According to ML-HSE06, ordered S$_{0.5}$Se$_{1.5}$Pt in P4$_{2}$/mbc has a calculated density of 7.91 g/cm³. At the ML-r2SCAN level, IrSn3 in Pm-3m shows an Im ε$_{inter}$ at ħω = 1.25 eV of 27.3. At the ML-r2SCAN level, the V$_\text{N}^{0}$ defect in Pm$_{32}$PN$_{31}$ in Cm (remark: 4f moments left out) shows a vacancy-induced change in total magnetic moment of 0.005 μB. At the ML-r2SCAN level, Sr$_{3}$MgCu$_{8}$Se$_{8}$ in P2$_{1}$ shows a polaron mass for holes of 1.40 mₑ. At the ML-r2SCAN level, YRhCu in Cmcm shows an average sound velocity of 2.50 km/s. At the ML-r2SCAN level, IrInP$_{2}$ in C2/m shows a DOS at the Fermi level of 0.227 per eV per atom. At the ML-r2SCAN level, ScGa$_{2}$S$_{4}$ in Imma shows a Debye temperature from the mean lattice vibrational frequency of 392 K. According to ML-r2SCAN, W$_{15}$Ni$_{16}$OsO$_{16}$Se$_{16}$ in P1 has an energy change from FM to the most stable non-FM ordering of -2 meV per magnetic atom.